Surrogate-model predictions

cubic LuIr₂ (111)/orthorhombic IrGe (101) stack; ML-r2SCAN+rVV10; work of separation (WoS): 3.69 J/m²
orthorhombic Pd₃B (001)/cubic BN (110) stack; ML-r2SCAN+rVV10 (remark: this method failed a lab check: work of separation); work of separation (WoS): 1.28 J/m²
trigonal Ni₂In₃ (0001)/cubic SrTl (111) stack; ML-r2SCAN+rVV10; work of separation (WoS): 1.8 J/m²
P63/mmc Cd(10-11) on I4/mmm In(110); ML-r2SCAN+rVV10; work of separation (WoS): 1.04 J/m²
cubic Bi₂Ir₂O₇ (110)/tetragonal TiAl₃ (101) stack; ML-r2SCAN+rVV10; work of separation (WoS): 4.57 J/m²
orthorhombic Cr₃C₂ (001)/cubic Ge (110) stack; ML-r2SCAN+rVV10 (remark: this method failed a lab check: work of separation); work of separation (WoS): 3.15 J/m²
cubic Ir (111)/hexagonal LaZn₅ (0001) stack; ML-r2SCAN+rVV10; work of separation (WoS): 4.34 J/m²
orthorhombic ScSi (111)/tetragonal MoSi₂ (001) stack; ML-r2SCAN+rVV10; work of separation (WoS): 2.61 J/m²
cubic LaMg (110)/cubic Co₂MnGa (110) stack; ML-r2SCAN+rVV10; work of separation (WoS): 2.91 J/m²
RuAl (110)/SrMoO₃ (110) interface; ML-r2SCAN+rVV10 (remark: this method has passed no lab check, and failed one on pairs that react); interfacial cleavage energy: 2.09 J/m²
Fm-3m Rh2P(110) on Fm-3m Co2MnSi(110); ML-r2SCAN+rVV10; work of separation (WoS): 4.14 J/m²
cubic Sc₃InN (100)/cubic YNiBi (100) stack; ML-r2SCAN+rVV10 (remark: this method failed a lab check: work of separation); work of separation (WoS): 2.53 J/m²
orthorhombic Cu₃Al (021)/hexagonal Ru (101̄0) stack; ML-r2SCAN+rVV10; work of separation (WoS): 4.73 J/m²
hexagonal Os (101̄0)/hexagonal LaCu₂ (0001) stack; ML-r2SCAN+rVV10; work of separation (WoS): 3.94 J/m²
cubic Rh (100)/tetragonal Bi₂O₂Se (112) stack; ML-r2SCAN+rVV10 (remark: this method failed a lab check: work of separation); work of separation (WoS): 2.14 J/m²
tetragonal Ga₂AsP (100) [zincblende (110)]/orthorhombic NdGaO₃ (001) stack; ML-r2SCAN+rVV10; work of separation (WoS): 1.51 J/m²
Fm-3m Pt(110) on Pm-3m LaMg(110); ML-r2SCAN+rVV10; work of separation (WoS): 4.79 J/m²
hexagonal NbB₂ (112̄0)/orthorhombic TaB (010) stack; ML-r2SCAN+rVV10; work of separation (WoS): 5.28 J/m²
Pm-3n Nb3Au(111) on Fm-3m La(111); ML-r2SCAN+rVV10; work of separation (WoS): 2.94 J/m²
rhombohedral Bi₃Se₄ (0001)/cubic RhSi (111) stack; ML-r2SCAN+rVV10; work of separation (WoS): 1.76 J/m²
orthorhombic WTe₂ (001)/cubic V₃Sn (111) stack; ML-r2SCAN+rVV10; work of separation (WoS): 1.85 J/m²
Pnma CoB(001) on Pm-3n W(111); ML-r2SCAN+rVV10; work of separation (WoS): 5.58 J/m²
orthorhombic Pt₃Ge₂ (100)/cubic PtIn₂ (111) stack; ML-r2SCAN+rVV10; work of separation (WoS): 2.28 J/m²
I41md NbP(103) on Pnma IrGe(001); ML-r2SCAN+rVV10; work of separation (WoS): 2.17 J/m²